Crystal & Space group & Theory & Result \\
\hline
Mg3CdTe4 & P-43m & ML-r²SCAN+rVV10 & orientation-averaged linear expansion coefficient α(300 K) 5.0 ppm/°C \\
Tm22Mg4B3S25 & I4/mmm & ML-r²SCAN+rVV10, quasi-harmonic to first order & average linear CTE at 300 K (r2SCAN) 9.9 ppm/°C \\
BeScBO4 & I-4 & ML-r²SCAN, quasi-harmonic to first order & average linear CTE at 300 K (r2SCAN) 3.3 ppm/°C \\
Co2AlGe2 & P-3m1 & ML-r²SCAN, quasi-harmonic to first order & average linear CTE at 300 K (r2SCAN) 11.2 ppm/°C \\
CuGa3P2Te2 & P-4m2 & ML-DFT (r2SCAN) & orientation-averaged linear expansion coefficient α(300 K) 7.7 ppm/°C \\
Na4MgAlAs3 & P21/c & ML-DFT (r2SCAN) & orientation-averaged linear expansion coefficient α(300 K) 23.3 ppm/°C \\
Y2Zn15Ba2 & R-3m & ML-r²SCAN, quasi-harmonic to first order & average linear CTE at 300 K (r2SCAN) 20.2 ppm/°C \\
ZrRhGe & Pnma & ML-DFT (r2SCAN) & orientation-averaged linear expansion coefficient α(300 K) 8.7 ppm/°C \\